Rough figures, taken from calculations and perturbed at random.

In the approximate HSE06 description of Mg substituting for Al or Ga at the Al$_{0.25}$Ga$_{0.75}$As/GaAs(001) interface (1.56×10¹⁴ cm⁻²), the energy difference ΔE for Ga-site substitution in the first GaAs atomic layer, measured from the main interface site is 0.0 eV.
Note on silicon incorporated on the zirconium sublattice neighboring silicon incorporated on the zirconium sublattice in monoclinic zirconium oxide: binding energy (neutral pair from neutral constituents, isolated defects minus complex) with approximate HSE06 is about 0.63 eV.
Note that the approximate HSE06 highest saddle-point energy for solute jumps for the tin–vacancy pair moving on the hafnium sublattice in monoclinic hafnium dioxide (charge state -4) is about 2.59 eV.
The approximate r2SCAN+rVV10 functional places the work of separation for a Ni(110)/RbDyO$_{2}$(10$\bar{1}$4) stack (remark: this method failed a lab check: work of separation) at about 1.22 J m⁻².
The approximate r2SCAN+rVV10 data give the work of separation for an YPt$_{2}$(100)/YSb(100) stack as about 1.91 J m⁻².
Entry for diffusion of interstitial zirconium in zinc-blende cadmium telluride (charge state +4): approximate HSE06 migration barrier for 3D percolation = 1.62 eV.
